C₉H₁₅NO₇S (P1), oxygen self-interstitial by ML-DD-RSH-CAM (remark: further charges may be stable) => E(0/−) - E_VBM 5.0 eV
Hf₃Zr₉Te₂Se₃ (P-6m2) by ML-r2SCAN, from the Fermi surface => mean intraband plasma frequency 2.1 eV
Ga₂TeSe₂ (Immm) by ML-HSE06 with spin-orbit coupling where it matters, averaged at 300 K, over all directions => average effective mass of holes with the HSE06 hybrid functional 0.5 m_e
Na₃LaO₃ (Pm-3m) by ML-r2SCAN+rVV10 => compression modulus 80 GPa
Cs₂CuNi₃F₁₂ (R-3m) by ML-HSE06 => estimated energy gap 0.0 eV
Sc₄KS₃ (P-6m2) by ML-r²SCAN => estimated energy gap 0.0 eV
NaSrAsS₄ (P2₁/m), (011) slab by ML-r2SCAN+rVV10 => surface formation energy 0.3 J/m2
glassy silicon-tellurium (12 at.% Si and 88 at.% Te) by ML-r2SCAN+D3 (remark: a learned potential made the glass) => formation energy 0.1 eV/atom